Machine-learning estimates, not calculations

- orthorhombic Ti6Ge5(011) covered by hexagonal Co(10-10): ML-predicted r²SCAN+rVV10 work of separation (WoS) 3.94 J/m^2
- Fdd2 Y3Ge5(001) on I-42m Cu2HgSiTe4(001): ML-predicted r²SCAN+rVV10 (remark: this method failed a lab check: work of separation) work of separation (WoS) 0.86 J/m^2
- rhombohedral LaCuO2(01-12) covered by B27-TiB(101): ML-predicted r²SCAN+rVV10 (remark: this method failed a lab check: work of separation) work of separation (WoS) 2.4 J/m^2
- body-centered tetragonal In(101) covered by orthorhombic Cu2SnTe3(010): ML-predicted r²SCAN+rVV10 work of separation (WoS) 0.59 J/m^2